Machine-learning estimates, not calculations

## baddeleyite-type HfO2, Ni interstitial beside a Cu interstitial
ML-estimated HSE06 results
complex binding energy, Cu_i(-1) + Ni_i(-2) → Cu_i–Ni_i(-3): 0.42 eV

## c-In2O3, Mo on the In sublattice paired with an interstitial Co atom at nearest-neighbour distance
surrogate HSE06 results
remark: shallow levels aren't counted
ε(+5/+4) referenced to the valence band edge: 0.88 eV

## zinc-blende BAs, nearest-neighbour configuration of the Si_As substitutional defect and one Cl atom in an interstitial position
ML-HSE06 results
remark: shallow levels aren't counted
location of ε(0/-1) above the valence band edge: 1.6 eV

## α-quartz SiO2, substitutional Ca on the Si sublattice next to Hf in place of one Si atom
surrogate HSE06 results
binding energy for Ca_Si(-1) + Hf_Si(0) → Ca_Si–Hf_Si(-1): 0.51 eV

## diamond cubic Si in Fd-3m, vacancy of Si next to interstitial Ni
estimated HSE06 results
binding energy in the neutral charge state: 1.33 eV

## 2H-MoS2 in P63/mmc, Ta replacing a Mo atom next to a Mo atom at an interstitial site
estimated HSE06 results
energy gain upon Ta_Mo(-1) + Mo_i(+1) → Ta_Mo–Mo_i(0): 0.62 eV

## corundum (Al2O3), complex of interstitial H and a N interstitial
ML-estimated HSE06 results
remark: shallow levels aren't counted
0/-2 level relative to the VBM: 6.49 eV

## zinc-blende ZnS, Ta atom at an interstitial site in charge state +5
ML-r2SCAN results
kinetic barrier to long-range diffusion: 1.82 eV

## β-Si3N4, substitutional potassium on the silicon sublattice beside a boron atom occupying a silicon site
estimated HSE06 results
fixed-charge binding energy for B_Si(-1) + K_Si(+1) → B_Si–K_Si(0): 1.89 eV

## wurtzite GaN, interstitial Li atom in the first coordination shell of Cl at a site normally held by N
estimated HSE06 results
pair binding energy (Cl_N(0) + Li_i(+1) → Cl_N–Li_i(+1)): 0.22 eV

## monoclinic ZrO2, Fe interstitial beside Ta on the Zr site
ML-HSE06 results
binding energy associated with Ta_Zr(+1) + Fe_i(0) → Ta_Zr–Fe_i(+1): 0.17 eV

## h-BN in P63/mmc, Be_B-Si_N pair
ML-estimated HSE06 results
complex binding energy, Be_B(-1) + Si_N(+1) → Be_B–Si_N(0): 1.02 eV

## quartz-type GeO2, Nb_Ge-Cr_i complex
estimated HSE06 results
energy lowering upon pairing, Nb_Ge(+1) + Cr_i(0) → Nb_Ge–Cr_i(+1): 0.7 eV

## ZnSe, Ti_i [+1], zinc-blende
ML-estimated HSE06 results
long-range migration barrier: 1.3 eV

## diamond-cubic Ge, In on Ge's site next to interstitial N
surrogate HSE06 results
remark: shallow levels aren't counted
0/-1 level relative to the VBM: 0.66 eV

## 3C-SiC in F-43m, Be_Si-Ge_Si complex
ML-predicted HSE06 results
energy lowering upon pairing, Be_Si(0) + Ge_Si(0) → Be_Si–Ge_Si(0): -0.04 eV